Neural-network predictions for known or invented materials (not first-principles results)

According to ML-DFT (r2SCAN), AuAg2Si2 (P4/nmm, #129) has an interband ε2 at 0.5 eV of 55.
At the ML-DFT (r2SCAN) level, ScSr4Fe5 (C2, #5) shows an interband ε2 at 0.5 eV of 42.0.
At the ML-DFT (r2SCAN) level, La2Re3B7 (Pcca, #54) shows an interband ε2 at 0.5 eV of 40.0.
At the ML-DFT (r2SCAN) level, Sr2Mg2Zn (C2/c) shows an interband ε2 at 0.5 eV of 88.
At the ML-DFT (r2SCAN) level, SrMgTa3InFe9Hg (P4mm, #99) shows an interband ε2 at 0.5 eV of 55.
According to ML-DFT (r2SCAN), In25Hg9Bi2As3 (P4mm, #99) has an interband ε2 at 0.5 eV of 144.
At the ML-DFT (r2SCAN) level, Rh4Sb4Al (I4/mmm, #139) shows an interband ε2 at 0.5 eV of 43.5.
According to ML-DFT (r2SCAN), NiB12 (Fm-3m, #225) has an interband ε2 at 0.5 eV of 28.7.
According to ML-DFT (r2SCAN), Sc4NiGe (C2/c, #15) has an interband ε2 at 0.5 eV of 60.
At the ML-r2SCAN+rVV10 level, CsTa3Se6 (P6_3/mcm, #193) shows an interband ε2 at 0.5 eV of 2.57.
At the ML-DFT (r2SCAN) level, Pd2SrZn3 (P4/mmm, #123) shows an interband ε2 at 0.5 eV of 70.
At the ML-DFT (r2SCAN) level, V3Zn3Ni4Sn6 (I4/mmm, #139) shows an interband ε2 at 0.5 eV of 47.
According to ML-DFT (r2SCAN), ordered Ti0.75Zr0.25Rh (R-3m, #166) has an interband ε2 at 0.5 eV of 82.
According to ML-DFT (r2SCAN), La2Bi17 (R-3m, #166) has an interband ε2 at 0.5 eV of 124.
At the ML-DFT (r2SCAN) level, V2Ag (Pbcm, #57) shows an interband ε2 at 0.5 eV of 73.
At the ML-DFT (r2SCAN) level, Sr2Ca3Po3 (Cmmm, #65) shows an interband ε2 at 0.5 eV of 8.0.
According to ML-DFT (r2SCAN), Mo4Cr3 (I4/mmm, #139) has an interband ε2 at 0.5 eV of 44.4.
At the ML-r2SCAN+rVV10 level, Ge3Se3S (Cmcm, #63) shows an interband ε2 at 0.5 eV of 36.7.
According to ML-DFT (r2SCAN), Ge2P (P4/nmm, #129) has an interband ε2 at 0.5 eV of 26.6.
At the ML-DFT (r2SCAN) level, YCo2GeN (Cmcm, #63) shows an interband ε2 at 0.5 eV of 42.5.
At the ML-DFT (r2SCAN) level, La2PtGa3 (P31m) shows an interband ε2 at 0.5 eV of 66.
At the ML-DFT (r2SCAN) level, SrOsO3 (Pm-3m) shows an interband ε2 at 0.5 eV of 3.97.
According to ML-DFT (r2SCAN), V3Zn (Fmmm, #69) has an interband ε2 at 0.5 eV of 86.
At the ML-DFT (r2SCAN) level, ZrTaNb3V8Au2 (Amm2, #38) shows an interband ε2 at 0.5 eV of 113.